Machine-learning estimates, not calculations

ML-r2SCAN+rVV10 gives In (101) on top of Al-terminated 211 MAX-structured Ti2AlC (0001) (remark: this method has passed no lab check, and failed one on pairs that react) an ideal work of separation of 1.41 J m-2.
ML-r2SCAN+rVV10 gives Fm-3m HfC(100) on Cmmm Nb5B6(010) an ideal work of separation of 5.53 J m-2.
ML-r2SCAN+rVV10 gives NbRu (101) covered by Pd2Ge (10-10) an ideal work of separation of 3.84 J m-2.
ML-r2SCAN+rVV10 gives Ag (100) covered by Y5Ge3 (10-10) an ideal work of separation of 2.17 J m-2.
ML-r2SCAN+rVV10 gives LiI (110) covered by W2C (101) (remark: this method failed a lab check: work of separation) an ideal work of separation of 0.98 J m-2.
ML-r2SCAN+rVV10 gives Sr (10-11) covered by V2GaC (0001) an ideal work of separation of 2.03 J m-2.
ML-r2SCAN+rVV10 gives Pt3Sn(111) on Ti-ended Ti2AlC(0001) (211 MAX structure) (remark: this method has passed no lab check, and failed one on pairs that react) an ideal work of separation of 5.03 J m-2.
ML-r2SCAN+rVV10 predicts that Cmcm LaRh(010) on P42/nmc Nb4O5(100) has an ideal work of separation of 2.09 J m-2.
ML-r2SCAN+rVV10 gives I4/mcm Co2B(101) on I4/mmm TaNi2(001) an ideal work of separation of 4.97 J m-2.
ML-r2SCAN+rVV10 predicts that K2Se3 (110) covered by BaSnF6 (01-12) has an ideal work of separation of 0.57 J m-2.
ML-r2SCAN+rVV10 predicts that SrHCl (001) covered by CaO2 (001) has an ideal work of separation of 0.25 J m-2.
ML-r2SCAN+rVV10 gives LiCoO2 (0001) covered by Pd (100) (remark: this method failed a lab check: work of separation) an ideal work of separation of 1.09 J m-2.